Estimates, from a fitted model

Columns: ML-estimated nanoindentation hardness [GPa]; ML-estimated enthalpy of formation [eV/atom]
HfCoSi2: 11.1 -0.71
ZrBAg3O5: 4.26 -1.84
Zn₂₅Si₂₁ (R3̄c): 5.6 -0.02
P₃W₇: 12.6 -0.25
Ir₄Pt: 1.76 0.05
SrSiP₂ (I4̄2d): 6.8 -0.85
V₂Ge₀.₄₃P₀.₅₇C (P6₃/mmc): 6.0 -0.64
La₃NbS₇: 3.15 -2.04